Output of a DFT surrogate for possibly hypothetical materials (not first-principles results).

Calculations on Sr3Pd2 (R-3) with ML-r2SCAN meta-GGA yield a ν of 0.288. With ML-r2SCAN meta-GGA, we obtain for YBi2RhSi2 (No. 74) a ν of 0.326. With ML-r2SCAN+rVV10, we obtain for BaPdSb2 (No. 63) a ν of 0.314. Calculations on Ba6FeIr (No. 12) with ML-r2SCAN+rVV10 yield a ν of 0.257. With ML-r2SCAN meta-GGA, we obtain for Ni3O2S2 (R-3m) a ν of 0.304. With ML-r2SCAN meta-GGA, we obtain for Pt6As (No. 123) a ν of 0.404. Calculations on ZrNi2Ge2 (No. 139) with ML-r2SCAN meta-GGA yield a ν of 0.328. With ML-r2SCAN+U, we obtain for SrGa2O4 (C2) a ν of 0.293.